Output of a DFT surrogate for known or invented materials

ML-r2SCAN+rVV10 predicts that ZrN(100) grown on PdGe(011) (remark: this method failed a lab check) has a work of separation of 1.78 J/m².

ML-r2SCAN+rVV10 gives Ti2O3(0001) grown on Bi2Te3(0001) (remark: this method failed a lab check) a work of separation of 1.05 J/m².

ML-r2SCAN+rVV10 gives P4/mbm Mo3B2(100) on P42/mnm SnO2(100) (remark: this method failed a lab check) a work of separation of 3.28 J/m².

ML-r2SCAN+rVV10 predicts that Th(111) grown on PbSe(111) (remark: this method failed a lab check) has a work of separation of 1.63 J/m².

ML-r2SCAN+rVV10 gives Cmcm ScGe2(010) on P42/mnm GeO2(100), fit 3 (remark: this method failed a lab check) a work of separation of 2.15 J/m².

ML-r2SCAN+rVV10 predicts that F-43m CdSe(100) on P6422 TaSi2(0001) (remark: this method failed a lab check) has a work of separation of 1.55 J/m².

ML-r2SCAN+rVV10 predicts that I-4 Cu2ZnGeTe4(001) on P63mc AlN(10-10) (remark: this method failed a lab check) has a work of separation of 1.24 J/m².

ML-r2SCAN+rVV10 predicts that I4/mmm In(101) on Im-3m Mo(110) (remark: this method failed a lab check) has a work of separation of 2.80 J/m².

ML-r2SCAN+rVV10 gives Ba2ZnSb2(011) grown on RbLaO2(10-14), lattice match 2 (remark: this method failed a lab check) a work of separation of 0.53 J/m².

ML-r2SCAN+rVV10 predicts that Ti2AlN(0001) grown on SnO2(110) (remark: this method failed a lab check) has a work of separation of 4.40 J/m².

ML-r2SCAN+rVV10 gives Mo(110) grown on K2PtS2(011) (remark: this method failed a lab check) a work of separation of 1.14 J/m².

ML-r2SCAN+rVV10 gives Pt(111) grown on Ni3Sn4(100) (remark: this method failed a lab check) a work of separation of 3.43 J/m².

ML-r2SCAN+rVV10 predicts that AgInTe2(110) grown on cubic C(110) (remark: this method failed a lab check) has a work of separation of 1.59 J/m².

ML-r2SCAN+rVV10 predicts that NiMnSb(100) grown on Zn2SnO4(001) [spinel (100)] (remark: this method failed a lab check) has a work of separation of 2.03 J/m².

ML-r2SCAN+rVV10 predicts that YGa2(11-20) grown on SnF3(100) (remark: this method failed a lab check) has a work of separation of 1.41 J/m².

ML-r2SCAN+rVV10 predicts that AlP(100) grown on ZnAl2O4(100) (remark: this method failed a lab check) has a work of separation of 3.60 J/m².

ML-r2SCAN+rVV10 predicts that BiInO3(100) grown on ZnSnAs2(110) (remark: this method failed a lab check) has a work of separation of 1.20 J/m².

ML-r2SCAN+rVV10 gives LaN(100) grown on ZnTe(111)A, lattice match 2 (remark: this method failed a lab check) a work of separation of 1.09 J/m².

ML-r2SCAN+rVV10 gives cubic La(100) grown on tetragonal BaTiO3(100) (remark: this method failed a lab check) a work of separation of 2.92 J/m².

ML-r2SCAN+rVV10 predicts that MgSc2S4(110) grown on K2HgO2(001) (remark: this method failed a lab check) has a work of separation of 0.46 J/m².

ML-r2SCAN+rVV10 predicts that SrBi2O4(100) grown on CuAlTe2(001) (remark: this method failed a lab check) has a work of separation of 0.13 J/m².

ML-r2SCAN+rVV10 predicts that MgBr2(0001) grown on Si3Ge(210) [diamond structure (310)] (remark: this method failed a lab check) has a work of separation of 0.20 J/m².

ML-r2SCAN+rVV10 gives Ni3Ge(110) grown on YRh2(100) (remark: this method failed a lab check) a work of separation of 4.32 J/m².

ML-r2SCAN+rVV10 gives AgInO2(01-12) grown on TaNi2(110) (remark: this method failed a lab check) a work of separation of 2.82 J/m².

ML-r2SCAN+rVV10 gives WN(0001) grown on ZnGa2O4(111) (remark: this method failed a lab check) a work of separation of 3.23 J/m².

ML-r2SCAN+rVV10 predicts that Pnma Sb2Se3(100) on Fm-3m NaF(100) (remark: this method failed a lab check) has a work of separation of 0.17 J/m².

ML-r2SCAN+rVV10 gives LaB6(111) grown on ScAuSn(110) (remark: this method failed a lab check) a work of separation of 1.66 J/m².

ML-r2SCAN+rVV10 predicts that Fm-3m BaF2(111) on Pnma YF3(101) (remark: this method failed a lab check) has a work of separation of 0.78 J/m².

ML-r2SCAN+rVV10 predicts that PrPt2(111) grown on BaSe(100) (remark: this method failed a lab check) has a work of separation of 1.10 J/m².

ML-r2SCAN+rVV10 predicts that IrSi(101) grown on SiO2(101) [I-42d] (remark: this method failed a lab check) has a work of separation of 2.17 J/m².

ML-r2SCAN+rVV10 gives MgCl2(0001) grown on Ba3Nb2O8(01-12), lattice match 3 (remark: this method failed a lab check) a work of separation of 0.25 J/m².

ML-r2SCAN+rVV10 predicts that Ba5Ta4O15(0001) grown on SiGe(110) (remark: this method failed a lab check) has a work of separation of 0.34 J/m².